A fitted model's guesses for possibly hypothetical materials (not first-principles results)

## Sr7GeN6 in Pbcn
ML-r²SCAN+rVV10 results
mean electron mass: 0.30 m_e

## BiInGeO5 in R-3m
ML-r2SCAN results
mean electron mass: 0.73 m_e

## CuFe2SnC2O4F12 in C2/c
ML-r²SCAN+rVV10 results
mean electron mass: 31 m_e

## GaSbO4 in P-421m
ML-r2SCAN results
mean electron mass: 0.253 m_e

## Hf2Mg8Si2NF13 in P-1
ML-r2SCAN results
mean electron mass: 1.02 m_e

## LiInGe2O6 in C2/c
ML-r²SCAN+rVV10 results
mean electron mass: 0.37 m_e

## BaSrPrNbO6 in P21
ML-r²SCAN+rVV10 results
mean electron mass: 1.08 m_e

## C11H11ClN2O2S in P-1
ML-r²SCAN+rVV10 results
mean electron mass: 7.1 m_e

## GaSb(NO3)F3 in I4/mmm
ML-r2SCAN results
mean electron mass: 3.5 m_e

## K4BeZnSiGeO8 in Pca21
ML-r2SCAN results
mean electron mass: 0.48 m_e

## CuSe2Cl in P21/c
ML-r²SCAN+rVV10 results
mean electron mass: 0.89 m_e

## BaTe2F10 in C2/c
ML-r²SCAN+rVV10 results
mean electron mass: 1.88 m_e